Ba2Na2Ca7Sn2S12 (space group C2/m) | ML-HSE06 hybrid DFT | predicted E_g^dir (with SOC): 2.79 eV
RbCeAgS₃ (space group Cmcm, #63) | ML-r2SCAN+rVV10 | predicted E_g^dir (with SOC): 0.94 eV
Sr4HfTi2O10 (space group R-3) | ML-GW (G0W0@r2SCAN) | predicted E_g^dir (with SOC): 4.83 eV
LaMgAgP2 (space group P3m1) | ML-HSE06 hybrid DFT | predicted E_g^dir (with SOC): 2.05 eV